Approximate values from a learned model for real and hypothetical materials.

Ce14Bi7W3O19 in P-4m2 by ML-r2SCAN meta-GGA => predicted energy gap 0.00 eV
ScAg4 (131) surface in Cmmm, #65 by ML-r2SCAN meta-GGA => work function φ 4.13 eV
SrHfO3/BaSnO3 on Sr0.5Pb0.5HfO3(001) by an ML model of a dielectric-dependent hybrid + spin-orbit coupling (remark: this method failed a lab check) => Ec(BaSnO3) - Ec(SrHfO3) -3.34 eV
Ti2NbRe3 in Immm, #71 by ML-r2SCAN, quasi-harmonic to first order => mean linear thermal expansion coefficient at room temperature from r2SCAN 5.3 ppm/K
YSi on a F-terminated diamond(111) substrate by ML-r2SCAN meta-GGA => interfacial energy -5.27 J m-2
Ir2MnGe in Fm-3m by ML-r2SCAN meta-GGA => bulk elastic modulus 246 GPa
S14H32As2O8P2 in P-1 by ML-r2SCAN+rVV10 => average electron effective mass 2.42 mₑ
diarsenic pentoxide in Pnma, #62, oxygen interstitial, growth conditions most conducive to defect formation by ML-r2SCAN+rVV10 with HSE06 band edges (remark: further charges may be stable) => energy of defect formation with the Fermi level at the gap centre 3.03 eV
stannite Ag2CdSnS4, chlorine substitutional on sulfur by ML-HSE06 hybrid DFT (remark: further charges may be stable) => ε(-1/0) − Ev 1.31 eV
CaSb6O16 in C2/c, #15 by ML-GW (G0W0@r2SCAN) => predicted energy gap 3.61 eV
Pt9In2Bi in C2/m by ML-r2SCAN meta-GGA => shear modulus μ 53 GPa
ThHfO4 in C2/c, interstitial Th, in the growth that favours it most by ML-r2SCAN with HSE06 band edges (remark: further charges may be stable) => energy of defect formation with the Fermi level at the gap centre 2.36 eV
Cu8Ir4S21O3 in Cm, (010) surface by ML-r2SCAN+rVV10 => work function φ 5.56 eV
Sr2Ga2Ag15 in R-3m, #166 by ML-r2SCAN meta-GGA => bulk resistivity at room temperature 15.3 μΩ cm
CoFe2F8 in I-42m, #121 by ML-r2SCAN+U+rVV10 (remark: without LO-TO splitting) => highest optical phonon frequency at Γ 607 cm^-1
HfO2(100) [Pca21]/Ti5Te4(110) [I4/m] by ML-r2SCAN+rVV10 (remark: this method failed a lab check) => work of separation W_sep 1.03 J m-2
Gd7BiNb8O32 (100) surface in C2, #5 by ML-r2SCAN meta-GGA => IP 6.18 eV
Fr3CsHAuCl2 in Pcca by ML-r2SCAN+rVV10 => heat of formation -1.25 eV/atom
Ca0.5Pb0.5Zr0.5Ge0.5O3/NaNb0.75Sb0.25O3 on SrTiO3(001) by an ML model of a dielectric-dependent hybrid + spin-orbit coupling (remark: this method failed a lab check) => Ev(Ca0.5Pb0.5Zr0.5Ge0.5O3) - Ev(NaNb0.75Sb0.25O3) 1.32 eV
Sc9Nb2Ni3MoO24 (100) surface in P42/mnm, #136, from the bulk band edges by ML-r2SCAN+U => IP 5.55 eV
PtGe2 on a Si(001) substrate by ML-r2SCAN with HSE06 band edges (remark: this method failed a lab check) => Ec − EF at the interface 0.72 eV
Ca3InP3 in Cmce, #64, at T = 300 K by ML-r2SCAN+rVV10 => κ_lat without phonon-isotope scattering 2.07 W/mK
amorphous Te53Al30Zr17 oxide by ML-r2SCAN meta-GGA (remark: a learned potential made the glass) => static k value 15.0
In(110) [I4/mmm] deposited on MoS2(0001) [R3m] by ML-r2SCAN+rVV10 with HSE06 band edges (remark: this method failed a lab check) => Ec − EF at the interface 0.39 eV